Machine-learning estimates, not calculations

crystal & symmetry & system & theory & result \\
\hline
monoclinic zirconia & P2_1/c & Co_i–Y_Zr pair & ML-estimated HSE06 hybrid DFT & binding energy (positive if they attract) (between neutral defects) 3.89 eV \\
α-quartz SiO2 & P3221 & Sn on Si's site next to a vacancy of Si & surrogate HSE06 hybrid DFT & binding energy (positive if they attract) (Fermi level at mid-gap) 2.23 eV \\
monoclinic hafnium oxide & P2_1/c & Sc_Hf–N_O pair & ML-HSE06 hybrid DFT & binding energy (positive if they attract) (N_O(+4) + Sc_Hf(-1) → N_O–Sc_Hf(+3)) 1.47 eV \\
diamond-cubic carbon & - & Ag–vacancy pair moving on the C sublattice, charge state +1 & ML-r2SCAN meta-GGA & migration barrier 8.4 eV \\
gallium arsenide & - & Cl_i–K_Ga pair & ML-predicted HSE06 hybrid DFT & binding energy (positive if they attract) (K_Ga(-1) + Cl_i(+1) → K_Ga–Cl_i(0)) 0.95 eV \\
boron nitride & F-43m & Mn_i–Cl_N pair & ML-HSE06 hybrid DFT & binding energy (positive if they attract) (Cl_N(+2) + Mn_i(0) → Cl_N–Mn_i(+2)) 0.32 eV \\
AlAs & F-43m & Ta migration by the interstitial mechanism, zinc-blende, charge +2 & surrogate r2SCAN meta-GGA & migration barrier 2.02 eV \\
4H-silicon carbide & P6_3mc & V_Si–Pd_C pair & estimated HSE06 hybrid DFT & binding energy (positive if they attract) (Pd_C(+2) + v_Si(0) → Pd_C–v_Si(+2)) 5.38 eV \\
Si2N2O & Cmc21 & N on O's site next to Ti on Si's site & surrogate HSE06 hybrid DFT & binding energy (positive if they attract) (N_O(0) + Ti_Si(0) → N_O–Ti_Si(0)) -0.02 eV \\
wurtzite beryllium oxide & - & Au_i migration, charge state +1 & surrogate r2SCAN meta-GGA & migration barrier 0.76 eV \\
ordered crystalline IGZO & - & Ti_i migration, charge state +2 & ML-estimated HSE06 hybrid DFT & migration barrier 1.22 eV \\
zinc selenide & - & V_Se–Mg_Zn pair & ML-predicted HSE06 hybrid DFT & binding energy (positive if they attract) (Mg_Zn(0) + v_Se(0) → Mg_Zn–v_Se(0)) 0.27 eV \\